| compound | symmetry | method | bulk modulus [GPa] |
|---|---|---|---|
| Au3 P1 Se4 | P-3m1, #164 | ML-DFT (r2SCAN) | 17.2 |
| C9H16Br2NO8La | P-1, #2 | ML-r2SCAN+rVV10 | 20.8 |
| Br7 Nb1 Se12 Te1 Ti9 | C2/m, #12 | ML-DFT (r2SCAN) | 23.2 |
| Au1 Rb3 Sn4 | Pmmn, #59 | ML-r2SCAN+rVV10 | 17.3 |